Within ML-DFT-r2SCAN, orthorhombic GdCoGa4 in Pmma, No. 51 is found to have an incompressibility of 100 GPa.
Within ML-DFT-r2SCAN, rhombohedral BiP3 in R-3m, No. 166 is found to have an incompressibility of 35.6 GPa.
Within ML-DFT-r2SCAN, TiNbPt4 in C2/m is found to have an incompressibility of 246 GPa.
Within ML-DFT-r2SCAN, triclinic InPdAuSi2 in P1, No. 1 is found to have an incompressibility of 107 GPa.
Ir2Ga2Al in Immm was studied in ML-DFT-r2SCAN, where its incompressibility equals 186 GPa.
orthorhombic C3H6BrN3O4 in Cmc2_1, No. 36 was studied in ML-r2SCAN+rVV10, where its incompressibility equals 18.1 GPa.
Within ML-r2SCAN+rVV10, LaZn2Ga in P4/mmm is found to have an incompressibility of 66 GPa.
Within ML-DFT-r2SCAN, cubic PrHo3Mg24Si2Ge6 in P23, No. 195 is found to have an incompressibility of 54 GPa.